We used a machine-learned model to estimate what the named method would give for every value below; these are not calculations or measurements. Some random noise has been added.

With estimated HSE06 hybrid DFT, the pairing energy (isolated defects minus complex) for neutral pair from neutral constituents for Ga on In's site next to Hf on In's site in bixbyite In2O3 (Ia-3) is 0.2 eV.
When an interstitial vanadium atom adjacent to an interstitial Ta atom in zinc-blende ZnTe is treated with estimated HSE06 hybrid DFT, the E_bind (energy cost of separating the pair) for neutral pair from neutral constituents is 1.8 eV.
Using estimated HSE06 hybrid DFT, we find that the Eb for neutral defects (positive means attraction) for the Sb_S–V_S pair in molybdenite (molybdenum disulphide) (P6_3/mmc) is 1.3 eV.
We report the estimated HSE06 hybrid DFT E_bind (neutral pair from neutral constituents, positive means attraction) for a defect pair of a bismuth dopant on an aluminum site and an interstitial scandium atom in 2H-AlN as 1.31 eV.
Modelling a tantalum interstitial defect neighboring a lithium interstitial defect (Ta_i–Li_i) in rhombohedral LaAlO3 (#167) with estimated HSE06 hybrid DFT, one finds that the pair binding energy (neutral pair from neutral constituents, energy cost of separating the pair) is about 1.08 eV.
Using estimated HSE06 hybrid DFT, we find that the binding energy (positive if they attract) (between neutral defects) for a vacancy–indium defect pair (Vac_Ti–In_Ti) in rutile (titanium dioxide) is about -0.9 eV.
For Li on Si's site next to P on N's site in beta-Si3N4 (P63/m), the E_b for neutral pair from neutral constituents (positive means attraction) at the estimated HSE06 hybrid DFT level of theory is 4.4 eV.
Result for Pd substituting for Ti paired with F substituting for O (Pd_Ti–F_O) in tetragonal strontium titanium trioxide (I4/mcm), estimated HSE06 hybrid DFT level, binding energy (positive if they attract) (between neutral defects): 3.4 eV.
